compound; method; remark; result
I-42d AgAlS2 (101)/Pbam PbZrO3 (100) heterojunction; ML-r²SCAN+rVV10 with HSE06 band edges; -; Ev(AgAlS2) - Ev(PbZrO3) -0.13 eV
monolayer ZrSe3 on Cd(0001); ML-r²SCAN+rVV10; -; unrelaxed separation energy per unit area 0.80 J/m^2
P42/ncm AuBr(001) on P-4m2 AlInAs2(112) [zincblende (110)]; ML-r²SCAN+rVV10 with HSE06 band edges; -; Ev(AuBr) - Ev(AlInAs2) -0.54 eV
amorphous Zr–Si–B (16 at.% Zr, 10 at.% Si and 74 at.% B); ML-r²SCAN; "a learned potential made the glass; the modulus is about 15% above a fully relaxed glass's"; elastic modulus (E) 206 GPa